# Predictions of a model fitted to DFT for possibly hypothetical materials

Tl in Ta at 400 K by ML-r2SCAN meta-GGA => free energy of segregation to grain boundaries -0.56 eV
Mo in Al at 400 K by ML-r2SCAN meta-GGA => free energy of segregation to grain boundaries -0.36 eV
K impurity in Pd at T = 400 K by ML-r2SCAN meta-GGA => free energy of segregation to grain boundaries -1.03 eV
Mg impurity in Ta at T = 800 K by ML-r2SCAN meta-GGA => free energy of segregation to grain boundaries -0.63 eV
Tl impurity in Al at T = 650 K by ML-r2SCAN meta-GGA => free energy of segregation to grain boundaries -0.75 eV
Tl impurity in HCP Co at T = 900 K by ML-r2SCAN meta-GGA => free energy of segregation to grain boundaries -0.81 eV
Zn impurity in W at T = 650 K by ML-r2SCAN meta-GGA => free energy of segregation to grain boundaries -0.91 eV
C impurity in Pt at T = 750 K by ML-r2SCAN meta-GGA => free energy of segregation to grain boundaries -0.32 eV
B in hcp Co at 400 K by ML-r2SCAN meta-GGA => free energy of segregation to grain boundaries -1.31 eV
H in Ru at 650 K by ML-r2SCAN meta-GGA => free energy of segregation to grain boundaries -0.50 eV
Pb impurity in Au at T = 400 K by ML-r2SCAN meta-GGA => free energy of segregation to grain boundaries -0.51 eV
Cl impurity in Mo at T = 600 K by ML-r2SCAN meta-GGA => free energy of segregation to grain boundaries -2.25 eV
C impurity in Ru at T = 500 K by ML-r2SCAN meta-GGA => free energy of segregation to grain boundaries -1.09 eV
O impurity in Cu at T = 700 K by ML-r2SCAN meta-GGA => free energy of segregation to grain boundaries -0.82 eV
I in Mo at 600 K by ML-r2SCAN meta-GGA => free energy of segregation to grain boundaries -1.74 eV
Li impurity in HCP Co at T = 600 K by ML-r2SCAN meta-GGA => free energy of segregation to grain boundaries -0.20 eV
Fe in Ag at 500 K by ML-r2SCAN meta-GGA => free energy of segregation to grain boundaries -0.10 eV
Hf impurity in Ni at T = 550 K by ML-r2SCAN meta-GGA => free energy of segregation to grain boundaries -0.90 eV
As impurity in Cu at T = 700 K by ML-r2SCAN meta-GGA => free energy of segregation to grain boundaries -0.59 eV
S impurity in Cu at T = 650 K by ML-r2SCAN meta-GGA => free energy of segregation to grain boundaries -0.97 eV
Tc impurity in Al at T = 550 K by ML-r2SCAN meta-GGA => free energy of segregation to grain boundaries -0.28 eV
Rh in Co at 600 K by ML-r2SCAN meta-GGA => free energy of segregation to grain boundaries -0.23 eV
Cl in Co at 900 K by ML-r2SCAN meta-GGA => free energy of segregation to grain boundaries -1.21 eV
Ni in Ti at 800 K by ML-r2SCAN meta-GGA => free energy of segregation to grain boundaries -0.63 eV